{"formula": "K3La2Y4Cu3Te3Se9", "sg": "Pm", "xc": "ML-r²SCAN + SOC", "conduction-band spin splitting [meV]": 0.0}
{"formula": "NpFeAuBr9", "sg": "P321, #150", "xc": "ML-r²SCAN + SOC", "conduction-band spin splitting [meV]": 1.6}
{"formula": "lithium indium sulfide (LiInS2)", "sg": "Pccm, #49", "xc": "ML-r²SCAN + SOC", "conduction-band spin splitting [meV]": 0.0}
{"formula": "CaRhIO6", "sg": "P-31c, #163", "xc": "ML-r²SCAN + SOC", "conduction-band spin splitting [meV]": 0.0}
{"formula": "Gd2ScTl3Cd6Pb3S15", "sg": "P-4m2, #115", "xc": "ML-r²SCAN + SOC", "conduction-band spin splitting [meV]": 13.5}
{"formula": "KTaSe2", "sg": "P63/mmc", "xc": "ML-r²SCAN + SOC", "conduction-band spin splitting [meV]": 0.0}
{"formula": "calcium magnesium tungstate (Ca2MgWO6)", "sg": "R-3, #148", "xc": "ML-r²SCAN + SOC", "conduction-band spin splitting [meV]": 0.0}
{"formula": "magnesium pyrovanadate (Mg2V2O7)", "sg": "P-1, #2", "xc": "ML-r²SCAN + SOC", "conduction-band spin splitting [meV]": 0.0}
{"formula": "KNd2AgSe2O2", "sg": "P-1, #2", "xc": "ML-r²SCAN + SOC", "conduction-band spin splitting [meV]": 0.0}
{"formula": "KAcOS", "sg": "P4/nmm, #129", "xc": "ML-r²SCAN + SOC", "conduction-band spin splitting [meV]": 0.0}
{"formula": "Li3AlAs2", "sg": "Cccm, #66", "xc": "ML-r²SCAN + SOC", "conduction-band spin splitting [meV]": 0.0}
{"formula": "Li8Cu4Si9Se12", "sg": "P4_2/mnm, #136", "xc": "ML-r²SCAN + SOC", "conduction-band spin splitting [meV]": 0.0}
{"formula": "Bi5AgTe8", "sg": "I-4", "xc": "ML-r²SCAN + SOC", "conduction-band spin splitting [meV]": 76.7}
{"formula": "Ba5Te4S", "sg": "Immm", "xc": "ML-r²SCAN + SOC", "conduction-band spin splitting [meV]": 0.0}
{"formula": "CsLiCdO2", "sg": "I-4m2", "xc": "ML-r²SCAN + SOC", "conduction-band spin splitting [meV]": 0.0}
{"formula": "C12H19NNiHf", "sg": "P-1", "xc": "ML-r²SCAN + SOC", "conduction-band spin splitting [meV]": 0.0}
{"formula": "AgNbSe3", "sg": "P-1, #2", "xc": "ML-r²SCAN + SOC", "conduction-band spin splitting [meV]": 0.0}
{"formula": "SrLa5F17", "sg": "P1, #1", "xc": "ML-r²SCAN + SOC", "conduction-band spin splitting [meV]": 10.3}
{"formula": "ZnIn2O3S", "sg": "P1, #1", "xc": "ML-r²SCAN + SOC", "conduction-band spin splitting [meV]": 0.0}
{"formula": "Cs2CaBr3F", "sg": "Immm", "xc": "ML-r²SCAN + SOC", "conduction-band spin splitting [meV]": 0.0}
{"formula": "K2B2O(PO4)2", "sg": "P-1, #2", "xc": "ML-r²SCAN + SOC", "conduction-band spin splitting [meV]": 0.0}
{"formula": "K2AgIn3F12", "sg": "R-3m", "xc": "ML-r²SCAN + SOC", "conduction-band spin splitting [meV]": 0.0}
{"formula": "Na3Li6AlGe2As2O15", "sg": "Cmce", "xc": "ML-r²SCAN + SOC", "conduction-band spin splitting [meV]": 0.0}
{"formula": "FrF3", "sg": "P2_12_12_1, #19", "xc": "ML-r²SCAN + SOC", "conduction-band spin splitting [meV]": 3.3}